a-S-As-Te-Ge (15 at.% As, 15 at.% Te and 13 at.% Ge, balance S) by an ML model of a learned potential -> density 3.24 g/cm³
Ti3Mn4NbSi3N4 (R3) by ML-r²SCAN -> formation energy per atom -0.95 eV per atom
film of crystalline NbW on a-HfO2 by ML-r²SCAN (remark: a learned potential made the glass) -> unrelaxed W_sep 3.01 J m⁻²
cesium potassium bismuth fluoride Cs2KBiF6 (P1), calculated at 300 K by ML-r²SCAN+U -> κ_lat without phonon-isotope scattering 0.53 W m-1 K-1
MgPdPtAl intermetallic (F-43m) by ML-r²SCAN -> compression modulus 153 GPa
Co2Hf3H3 (Pmmm) by ML-r²SCAN -> formation energy per atom -0.32 eV per atom
PaSbO5 (C2/c) by ML-r²SCAN -> average electron effective mass 3.7 m0
amorphous yttrium titanium zirconium oxide (Y0.47Ti0.32Zr0.21O1.765) by ML-r²SCAN+rVV10 (remark: a learned potential made the glass) -> E_form -3.68 eV per atom
strontium scandium selenide SrSc2Se4 (R-3m), (0001) face by ML-r²SCAN+rVV10 -> E_vac − E_VBM 6.71 eV
Hf3MgTi5Ge2C2N10 (C2) by ML-r²SCAN -> modulus of elasticity in shear 143 GPa
Na2Ni(SeS4)2·2H2O (P-1) by ML-r²SCAN+U -> effective mass of a hole (m*h) 4.6 m0
a-Se-Sb-Te-Ge (33 at.% Sb, 15 at.% Te and 10 at.% Ge, balance Se) by ML-r²SCAN with HSE06's shift (remark: a learned potential made the glass; this method failed a lab check) -> predicted Tauc gap energy ET 1.04 eV
amorphous Si53Sr27Mg20 oxide by ML-r²SCAN with HSE06's shift (remark: a learned potential made the glass; this method failed a lab check) -> predicted Tauc gap energy ET 6.06 eV
Y4Si2O7Se3(001) surface (I4_1/amd), from the bulk band edges by ML-r²SCAN -> E_vac − E_VBM 6.05 eV
amorphous Fe66B34 oxide by ML-r²SCAN (remark: a learned potential made the glass) -> static k value 10.7
iron scandium ruthenium telluride FeSc2RuTe6 (R-3) by ML-r²SCAN+rVV10 -> formation energy per atom -0.69 eV per atom
AlCoNi10Te2As10 (P4mm) by ML-r²SCAN -> plasma energy 3.59 eV
AgIrS2 (P21/m), at 300 K by ML-r²SCAN -> κ_lat without phonon-isotope scattering 14.7 W m-1 K-1
Sc6ZnIn3 intermetallic (Cmmm) by ML-r²SCAN -> formation energy per atom -0.40 eV per atom
chromium titanium oxide CrTi2O6 (P-42_1m) by ML-r²SCAN -> formation energy per atom -2.88 eV per atom
orthorhombic PrScO3(001) deposited on NaCl-type LiI(100) by ML-r²SCAN+rVV10 with HSE06 band edges (remark: 4f levels left out) -> valence band offset (film relative to the substrate) -0.91 eV
Al0.4375Ga0.5625As0.625Sb0.375/AlSb0.75P0.25, pseudomorphic on In0.375Ga0.625As(001) by ML-HSE06 + spin-orbit coupling (remark: this method failed a lab check) -> valence band offset (first layer relative to the second layer) -0.08 eV
Li4HfO4 (P63/m), Cl on O's site by ML-r²SCAN with HSE06 band edges (remark: further charges may be stable) -> (+/0) defect level above the top of the valence band 4.93 eV
a-Al0.5Zr0.5O1.27N0.32/GaN by ML-r²SCAN with hybrid band edges (remark: a learned potential made the glass; this method failed a lab check) -> ΔEc (insulator minus the semiconductor) 1.37 eV
KTaO3/BaSn0.5Ge0.5O3 on PbHf0.25Sn0.75O3(001) by an ML model of a dielectric-dependent hybrid + spin-orbit coupling (remark: this method failed a lab check) -> valence band offset (first layer relative to the second layer) 0.01 eV
CdS/Al0.5625Ga0.4375As0.375Sb0.625, pseudomorphic on InP(001) by ML-HSE06 + spin-orbit coupling (remark: this method failed a lab check) -> valence band offset (first layer relative to the second layer) -1.74 eV
SrAg4 intermetallic (I4/mmm), (100) face by an ML model of the study of adsorption in HSE06 (starting from r²SCAN's structures) -> hybrid-DFT (HSE06) adsorption energy for *H -0.07 eV
BiTaO4 (P-1), Bi and Ta on each other's sites, charge: 0 by ML-r²SCAN -> ΔE for site exchange of a nearby atom pair 2.30 eV
Tl(0001)/1L arsenene junction by ML-r²SCAN+rVV10 with HSE06 band edges (remark: this method failed a lab check) -> φBn 0.49 eV
Ga2SbN3(010) surface (Cc) by ML-RPBE -> COOH adsorption energy using the revised PBE functional of Hammer, Hansen and Nørskov -0.47 eV
cobalt titanium niobium oxide CoTiNb2O8 (C2) by ML-r²SCAN -> modulus of elasticity in shear 77 GPa
Mn2Br3H (P4/n) by ML-r²SCAN+U+rVV10 -> effective mass of a hole (m*h) 3.07 m0